Please note that all values here are machine-learned estimates of the indicated method's results, not actual calculations or measurements. Some random noise has been added.

Note that the estimated DFT-HSE06 binding energy (positive if they attract) (between neutral defects) for a pair made of an arsenic-for-antimony substitution and a platinum interstitial defect in zinc-blende gallium antimonide (F-43m) is 0.4 eV.
The estimated DFT-r2SCAN solute segregation energy (energy with the dopant at its preferred interface site less that with it in the semiconductor) for substitutional B in the interfacial region of Hf$_2$Cu (relaxed from COD 1524980)/Si(110) (remark: an idealized interface) is -0.83 eV.
The impurity-modified work of separation obtained with estimated DFT-r2SCAN for the interface between Tl(0001) and ZrO$_2$($\bar{1}$11) (baddeleyite structure) containing a sheet density of 1.3e15 C atoms per cm² (remark: not checked against measurements) is about 0.01 J m⁻².
With the estimated DFT-r2SCAN functional, the film-substrate work of separation (including relaxation, with the impurity remaining on the surface where it is more stable) for TiN(001) on Al-terminated V$_2$AlC(0001) (211 MAX type) with 10.4 atoms/nm² of H trapped beneath the film (remark: not checked against measurements) works out to 0.8 J m⁻².
For C replacing La adjacent to an Al interstitial defect in hexagonal La₂O₃, the pairing energy (neutral defects, energy released on pairing) at the estimated DFT-HSE06 level of theory is 3.4 eV.
Q: What is the estimated DFT-HSE06 E_bind (neutral pair from neutral constituents, positive if bound) for the Fe–P complex (Feᵢ–P_Ge) in diamond-cubic Ge? A: about 0.7 eV.
Using estimated DFT-HSE06, we find that the Eb (isolated defects minus complex) for neutral pair from neutral constituents for interstitial Al next to interstitial Nb in hexagonal La2O3 (P-3m1) is -0.3 eV.
Using estimated DFT-HSE06, we find that the binding energy for neutral defects (energy released on pairing) for Ba substituting for Ti complexed with an interstitial Cl atom (Ba_Ti–Cl_i) in rutile titanium dioxide (P42/mnm, No. 136) is 1.8 eV.
The estimated DFT-HSE06 data give the pairing energy for neutral pair from neutral constituents (energy released on pairing) for the iron-ruthenium pair (Fe_i–Ru_Si) in zinc-blende SiGe (ordered alloy) as 1.2 eV.
